Predictions of a model fitted to DFT.

We ran ML-r2SCAN+rVV10 with HSE06 band edges on Pt3Sn (111) on top of rock salt-type MgO (001) and found that its electron barrier is 4.05 eV.
We ran ML-r2SCAN+rVV10 on amorphous Si87Ba13 oxide (remark: a learned potential made the glass) and found that its density is 2.76 g/cm³.
When Al2ZnF8 (C2/m, no. 12) is calculated with ML-r2SCAN+U, the electron effective mass is 0.57 m_e.
When AuMnSe2 (R-3m, no. 166) is calculated with ML-r2SCAN, the plasma frequency is 2.21 eV.